Estimated by a model fitted to DFT

Task: estimate the surrogate r2SCAN+rVV10 result for C2/m NbSb2(10-1) on P21/c MoO2(010).
Answer: work of separation 0.7 J/m²

Task: estimate the surrogate r2SCAN+rVV10 result for an ErNiSb(110)/calcium metaniobate (010) stack.
Answer: work of separation 1.15 J/m²

Q: What does surrogate r2SCAN+rVV10 give for an indium(110)/SrGd2O4(100) stack (remark: this method failed a lab check: work of separation)?
A: The work of separation is 0.83 J/m².

Task: estimate the surrogate r2SCAN+rVV10 result for Im-3m Nb(110) on R-3m RbSmSe2(0001) (remark: this method failed a lab check: work of separation).
Answer: work of separation 0.32 J/m²

Q: What does surrogate r2SCAN+rVV10 give for I4/m Ti5Se4(100) on I41md TaAs(001)?
A: The work of separation is 1.92 J/m².

Q: What does surrogate r2SCAN+rVV10 give for Fm-3m YSb(100) on Fm-3m ZrO2(111) (remark: this method failed a lab check: work of separation)?
A: The work of separation is 0.87 J/m².

Task: estimate the surrogate r2SCAN+rVV10 result for P4/mmm MnIr(112) on P-421c Pd4Se(100).
Answer: work of separation 3.97 J/m²

Task: estimate the surrogate r2SCAN+rVV10 result for a strontium titanate (100)/Gd3BiO3(100) stack.
Answer: work of separation 1.95 J/m²

Task: estimate the surrogate r2SCAN+rVV10 result for a cadmium bromide (0001)/rubidium hexachloroplumbate (111) stack.
Answer: work of separation 0.19 J/m²

Q: What does surrogate r2SCAN+rVV10 give for Pm-3m MgAg(100) on R-3c NdAlO3(01-12) (remark: this method failed a lab check: work of separation)?
A: The work of separation is 1.15 J/m².

Task: estimate the surrogate r2SCAN+rVV10 result for a lead fluoride (111)/BaMg2Sb2(0001) stack.
Answer: work of separation 0.9 J/m²

Q: What does surrogate r2SCAN+rVV10 give for a dinickel germanide (001)/silica(110) (I-42d) stack (remark: this method failed a lab check: work of separation)?
A: The work of separation is 1.83 J/m².

Task: estimate the surrogate r2SCAN+rVV10 result for a platinum(II) sulfide (101)/Sr3SiO(100) stack.
Answer: work of separation 1.83 J/m²

Q: What does surrogate r2SCAN+rVV10 give for a lead(111)/rock-salt niobium nitride (100) stack?
A: The work of separation is 1.07 J/m².

Task: estimate the surrogate r2SCAN+rVV10 result for a palladium silicide (11-21)/Ta4AlC3(0001) stack.
Answer: work of separation 4.01 J/m²

Q: What does surrogate r2SCAN+rVV10 give for an YbIn(110)/LiGa(111) stack?
A: The work of separation is 1.24 J/m².

Task: estimate the surrogate r2SCAN+rVV10 result for a zinc-blende boron nitride (110)/sodium iodide (110) stack.
Answer: work of separation 0.36 J/m²

Q: What does surrogate r2SCAN+rVV10 give for I4/mcm Hf2Ge(101) on Fd-3m C(111) (remark: this method failed a lab check: work of separation)?
A: The work of separation is 5.1 J/m².

Task: estimate the surrogate r2SCAN+rVV10 result for a beryllium(10-11)/Nb2AlC(0001) stack.
Answer: work of separation 4.59 J/m²

Task: estimate the surrogate r2SCAN+rVV10 result for a hafnium disilicide (001)/potassium trisulfide (010) stack (remark: this method failed a lab check: work of separation).
Answer: work of separation 1.57 J/m²

Q: What does surrogate r2SCAN+rVV10 give for a Hf5Ge3(10-10)/Hf5Al3N(10-10) stack?
A: The work of separation is 4.33 J/m².

Q: What does surrogate r2SCAN+rVV10 give for P63/mmc Os(0001) on Fm-3m Ba2MgWO6(111) (remark: this method failed a lab check: work of separation)?
A: The work of separation is 1.47 J/m².

Q: What does surrogate r2SCAN+rVV10 give for a platinum digermanide (110)/gallium antimonide (110) stack (remark: this method failed a lab check: work of separation)?
A: The work of separation is 0.85 J/m².

Task: estimate the surrogate r2SCAN+rVV10 result for a niobium tetratelluride (100)/Co2AlSi2(0001) stack.
Answer: work of separation 0.77 J/m²

Task: estimate the surrogate r2SCAN+rVV10 result for a tin(110)/tungsten mononitride (10-10) stack.
Answer: work of separation 0.87 J/m²

Task: estimate the surrogate r2SCAN+rVV10 result for a vanadium nitride (100)/cobalt monosilicide (100) stack.
Answer: work of separation 1.86 J/m²

Task: estimate the surrogate r2SCAN+rVV10 result for a Pd3S(111)/silver indium oxide (11-20) stack (remark: this method failed a lab check: work of separation).
Answer: work of separation 1.59 J/m²

Task: estimate the surrogate r2SCAN+rVV10 result for P42/mnm IrO2(110) on P21/m HfSe3(001) (remark: this method failed a lab check: work of separation).
Answer: work of separation 0.7 J/m²

Task: estimate the surrogate r2SCAN+rVV10 result for P42/ncm AuBr(001) on P-3m1 Ba5Ta4O15(0001).
Answer: work of separation 0.26 J/m²

Task: estimate the surrogate r2SCAN+rVV10 result for the niobium(110)/Ti-terminated orthorhombic perovskite-type calcium titanate (010) interface (remark: this method failed a lab check: a work of adhesion's change between two substrates).
Answer: work of separation 2.52 J/m²

Task: estimate the surrogate r2SCAN+rVV10 result for an YIr2(111)/Sb2Te2Se(0001) stack (remark: this method failed a lab check: work of separation).
Answer: work of separation 1.81 J/m²

Task: estimate the surrogate r2SCAN+rVV10 result for the gold(001)/CrB-type yttrium monosilicide (010) interface (remark: this method has passed no lab check, and failed one on pairs that react).
Answer: work of separation 2.6 J/m²